Calculated results with some random noise added

When Si migration by the interstitial mechanism in ZrO2 [P42/nmc] (tetragonal, charge +4) is calculated with approximate r²SCAN (remark: The lowest form's or the saddle's largest moves, in the smaller cell and then in HSE06, add up to over 0.8 Å, so HSE06's value is less sure), the migration barrier for 3D diffusion is 2.1 eV.

We ran approximate HSE06 on Ge on La's site next to Si on La's site in hexagonal La2O3 [P-3m1] (remark: some electrons of Ge_La–Si_La(-4) may be the host's own; Ge_La–Si_La(-4) may not be converged; the host may rearrange around Ge_La–Si_La(-4)) and found that its pair binding energy (energy cost of separating the pair) for Ge_{La}³⁻ + Si_{La}⁻ → (Ge_{La}–Si_{La})⁴⁻ is -0.6 eV.

When vacancy-assisted diffusion of substitutional N on Se sites in ZnSe (zinc(II) selenide) (-1 charge state) is calculated with approximate r²SCAN, the migration barrier for 3D diffusion is 3.4 eV.

We ran approximate HSE06 on O migration by the vacancy mechanism in BN [P63/mmc] (hexagonal, on N's site, paired with a vacancy of N, charge +2) (remark: The guest and the vacancy have formal charges of one sign, so they may repel, and be kept together only by the definition; At the highest saddle the closed shell isn't the lowest electronic state) and found that its E_mig within the (0 0 1) plane is 5.89 eV.